1. TmLuCl6 (C2): ML-r2SCAN meta-GGA modulus of rigidity 5.3 GPa
2. Na2K4Te3 (C2/m), K vacancy: ML-HSE06 hybrid DFT (remark: further charges may be stable) (0/-) acceptor level above the valence band 0.67 eV
3. C10H8AgO6 (C2/c): ML-r²SCAN+rVV10 (remark: without LO-TO splitting) highest Γ-point phonon frequency 3366 cm⁻¹
4. monoclinic ordered Mg₀.₈Cd₀.₂O (P2₁/m), Li dopant on a Mg site: ML-HSE06 hybrid DFT (remark: further charges may be stable) (+/0) donor level above the valence band 0.02 eV
5. trigonal Cd₂O₁₂Ta₃V (P3̄m1): ML-r²SCAN+U (remark: without LO-TO splitting) highest Γ-point phonon frequency 898 cm⁻¹
6. amorphous Ta₀.₅Pb₀.₂₆Ti₀.₂₄O₁.₉₉: ML-r²SCAN+rVV10 (remark: a learned potential made the glass) elastic modulus 69 GPa
7. amorphous Te16Si13Sb7Se64: ML-r²SCAN+D3 (remark: a learned potential made the glass) formation energy E_f -0.17 eV/atom
8. amorphous Se₀.₅₉Si₀.₂₁Te₀.₂: ML-r²SCAN+D3 (remark: a learned potential made the glass) predicted bandgap energy with band tails omitted 1.61 eV
9. Gd2In3I3F12 (P6/mmm): ML-r2SCAN meta-GGA high-frequency dielectric constant 3.26
10. NaF(100) on top of SiSe₂(110), fit 2: ML-r²SCAN+rVV10 with HSE06 band edges Ev(NaF) - Ev(SiSe₂) -2.27 eV
11. In2SnAs (I-42d): ML-r²SCAN+rVV10 ΔHf -0.07 eV/atom
12. amorphous Te₀.₄₅Ga₀.₃₇Si₀.₁₁Sb₀.₀₇: ML-r²SCAN+D3 (remark: a learned potential made the glass) formation energy E_f -0.23 eV/atom
13. Nb3N4 (Im-3m): ML-DFT (PBEsol) bulk modulus B0 310 GPa
14. orthorhombic C₈H₈I₂N₄Zn (Ccce): ML-r²SCAN+rVV10 modulus of rigidity 5.9 GPa
15. NaTa6W7Sb2 (P4/mmm), (100) surface: ML-r2SCAN meta-GGA workfunction 3.81 eV
16. tetragonal HgI₃Rb (P4/mmm): ML-HSE06 hybrid DFT predicted bandgap energy 0.82 eV